# Machine-learning estimates

Q: What does ML-r²SCAN on a learned potential's paths give for O migration by the vacancy mechanism in Na4Cr5Ag6O20 (space group Fddd) (charge: -2, path: the easiest)?
A: The migration barrier is 0.7 eV.

Task: estimate the ML-r²SCAN on a learned potential's paths result for Hg vacancy migration in HgAl4As4Se (space group R3m, no. 160) (ion charge: 2, path: the easiest).
Answer: migration barrier 0.8 eV